Learned estimates of DFT results for known or invented materials (not calculations):

When Li5Ti3S8 in R-3m is calculated with ML-r2SCAN meta-GGA, the elastic constant (C11) is 138 GPa.